# Properties predicted by machine learning for real and hypothetical materials (not first-principles results)

We ran ML-r2SCAN+rVV10 with HSE06 band edges on the NbN(100)/ML MoS2 contact (remark: this method failed a lab check) and found that its E_c − E_F at the interface is 0.3 eV. When a-S0.59Ge0.27Si0.14 is calculated with an ML model of a learned potential, the mass density ρ_m is 2.6 g/cm3. We ran ML-r2SCAN with HSE06's shift on a-Ge0.73W0.17Sn0.1O2.17 (remark: a learned potential made the glass; this method failed a lab check) and found that its predicted optical band gap (Tauc) is 4.5 eV. When WTc2Ru5 [Amm2] is calculated with ML-GGA-PBEsol, the incompressibility is 340 GPa. We ran an ML model of a dielectric-dependent hybrid with spin–orbit coupling on β-Al0.5In0.25Ga1.25O3/β-Al1.25In0.25Ga0.5O3 on β-Ga2O3(001) (remark: this method failed a lab check) and found that its conduction band step from β-Al0.5In0.25Ga1.25O3 to β-Al1.25In0.25Ga0.5O3 is 0.5 eV. We ran ML-r²SCAN on a (20-3) slab of copper diselenide [C2/m] and found that its E_surf is 0.2 J/m2. When NGaS2 [R-3m] is calculated with ML-r²SCAN, the electron effective mass m* is 0.4 mₑ. When the Na2O(111)/YOF(0001) interface is calculated with ML-r2SCAN+rVV10 (remark: this method failed a lab check), the W_sep is 0.3 J/m2. We ran ML-r2SCAN+rVV10 with HSE06 band edges on ZnSe(100) grown on Cu2ZnSnSe4(001), coincidence cell 2 and found that its valence band step from Cu2ZnSnSe4 to ZnSe is -0.5 eV. We ran ML-r2SCAN+rVV10 on C2/c ZnSiO3(010) on Fm-3m TiN(100) (remark: this method failed a lab check) and found that its W_sep is 1.4 J/m2. When Y6Sc4In11Ga2Pt6 [C2] is calculated with ML-r²SCAN, the predicted band gap E_g is 0.0 eV. When a-Nb0.87Hf0.13O2.43 is calculated with ML-r²SCAN (remark: a learned potential made the glass), the DC dielectric constant is 23. When a-NbO1.52N0.65/GaN is calculated with ML-r2SCAN with hybrid band edges (remark: a learned potential made the glass; this method failed a lab check), the conduction band discontinuity (Nb1O1.52N0.65 relative to GaN) is 0.2 eV. We ran an ML model of the study of a defect (r2SCAN, against HSE06's band edges) on an iridium substitutional on iron in diiron trioxide [C2/m] (remark: further charges may be stable) and found that its defect formation energy at mid-gap under the most favorable growth conditions is 0.9 eV. When HoCoB5O10 [P21/c] is calculated with ML-r2SCAN+U+rVV10, the E_f is -2.8 eV atom⁻¹. We ran ML-r²SCAN on a (113) slab of Ni6AlSn [P4/mmm] and found that its work function Φ is 4.6 eV.